Estimates, from a fitted model

# ML-estimated enthalpy of formation from the elements [eV/atom]; ML-estimated mean atomic volume [Å³/atom]; ML-estimated linear thermal expansion coefficient [×10⁻⁶ K⁻¹]; ML-estimated thermal conductivity [W/(m K)]
samarium oxyiodide | -2.99 25 18 2.85
O12Sc5Yb3 | -3.89 12.3 7.6 5.2
rubidium orthosilicate | -2.29 20 24 0.84
Co0.06Ni0.94SO4 | -1.52 10.9 12 5.5
B10YYb10 | -0.46 17.4 11 7.0
MgSn2 | -0.14 25 21 29.6
Cs6MnSe25Si6Tb6 | -1.41 30 18 0.75
Co2Se9TaTi6 | -1.10 18.2 14 1.54
CeH5O8Se2 | -1.48 11.7 18 1.44
Ir3Pd | 0.03 14.2 7.6 116
AlSi | 0.00 18.4 10 23.2
Br12RuYb3 | -1.59 32 24 0.76
CrLiSe2 (R-3m) | -1.02 18.2 18 1.85
CsCu2Se2 (I4/mmm) | -0.64 24 30 3.02
Zr0.7Hf0.3F2.87 | -3.66 16.4 6.2 6.0
BMg2 | -0.09 15.8 14 91
Cd9Fe8Gd26 | -0.22 26 14 2.41
CsHg (Pm-3m) | -0.26 47 45 2.05
InO3Rb3 | -1.61 22 21 1.27
CePt2 | -1.05 19.3 10 9.7
CsGe3 | -0.19 31 23 2.18
OTl (Pm-3m) | -0.77 17.4 19 2.44
BiSc6Se4 | -1.52 21 14 3.45
Al5Mn2 | -0.22 14.2 16 13.1
S7Sb2Sr2 (Imma) | -1.00 26 15 0.89
CrO4W | -2.27 10.5 5.1 11.2
Si3Ni | -0.21 14.7 9 29.1
BiMg | -0.27 29 18 16.2
Ni2FeC | 0.00 9.8 10 18.0
Br6CdCs4 | -1.86 40 37 0.391
N2S | 0.67 16.8 37 6.7
CdGa2 | 0.00 20 23 51